A fitted model's guesses for real and hypothetical materials:

- NaTmSe2 (R-3m): ML-r²SCAN+rVV10 (remark: without LO-TO splitting) highest-frequency Γ mode without LO–TO splitting 198 cm-1
- BaSrCu4Ni4 (C2/c): ML-DFT-r2SCAN predicted band gap Eg 0.00 eV